Surrogate-model predictions for materials that may not exist:

BaAl2O4 in Cmcm, La on Ba's site by an ML model of the study of a defect (r²SCAN, against HSE06's band edges, with one trapped carrier's self-interaction removed) (remark: further charges may be stable) -> defect's formation energy in mid-gap, under the growth that favours it -1.3 eV
CaGa<sub>2</sub>O<sub>4</sub> in Pna2<sub>1</sub>, gallium-site magnesium, at the chemical potential limit most favorable to the defect by ML-r²SCAN with HSE06 band edges (remark: further charges may be stable) -> formation energy with Fermi level in mid gap 1.3 eV
SrY2O4 in Pnma, V on Y's site, in the growth that favours it most by ML-r²SCAN with HSE06 band edges (remark: further charges may be stable) -> formation energy with Fermi level in mid gap 0.9 eV
BiSb<sub>3</sub>Te<sub>6</sub> in R-3m, bismuth-site terbium, at the chemical potential limit most favorable to the defect by ML-r²SCAN+rVV10 with HSE06 band edges (remark: further charges may be stable) -> formation energy with Fermi level in mid gap 0.3 eV